Estimates, from a fitted model

# ML-estimated band gap [eV]; ML-estimated atomic volume [Å³/atom]; ML-estimated bulk modulus [GPa]
EuFeSiO5 = 2.7, 11.79, 142
EuCONCl = 2.9, 17.20, 41.5
CaCe2S3.88Se0.12 = 2.2, 23.8, 69
Cs3SbMo3O13 = 3.2, 18.38, 32.3
La3AsS5Cl2 = 3.0, 25.0, 48.2
SrBeCdSnSe5 = 2.0, 25.6, 37.9
Ba2NiLi2(SeO)2 = 1.6, 19.13, 53
Ag2Cd3Se4 = 1.2, 25.9, 48.4
Ru0.08Zn0.92SiSb2 = 1.0, 26.7, 60
K0.01Pd0.99O (P4_2/mmc) = 0.9, 12.13, 175
YCuP2S6 = 2.4, 21.4, 34.4
SrMn2B2O6 = 4.1, 11.75, 96
Rb0.8Cs0.2Mn2Se3 (Cmcm) = 1.5, 28.2, 21.6
Mn7Sb4Te2O21 = 2.8, 12.39, 121
KGaTe2 = 1.6, 32.2, 19.9
Ca4AgB3O9 = 4.5, 12.23, 94
K10Zn3.9Cd0.1Ge4S17 = 3.3, 25.6, 25.1
TbZn3P3 = 0.75, 19.57, 74
KC0.952S0.952N0.94Br0.06 = 4.7, 21.3, 14.3
Co0.96Cd0.04Ga2Se4 = 2.0, 23.4, 46.1
Al3YbSe6 = 2.0, 25.1, 37.6
V2Fe3Ge0.05Si2.95O12 = 2.1, 10.17, 157
O0.04Cu0.96Br = 2.9, 23.3, 37.3
AlTl0.9Li0.1O2 = 3.8, 15.22, 67
Li8N2S = 2.8, 11.08, 50
GeSe0.7S1.3 = 2.7, 26.1, 16.9
Sn0.96Cu0.04O2 = 3.8, 11.81, 208
La2BiP2S7 = 2.4, 24.3, 42.5
Cd3P1.97S0.03 = 0.67, 23.3, 64
Ca6Sb2Te3Mo3O24 = 3.7, 14.38, 60
CrSF = 1.8, 15.22, 42.5
Zr0.83Ba0.17O2 (P4_2/nmc) = 5.0, 12.76, 157